Approximate values from a learned model for materials that may not exist (not simulated directly):

ML-r²SCAN+rVV10 gives CaAgSbTe₃ (space group #11) a vt of 1.64 km s⁻¹.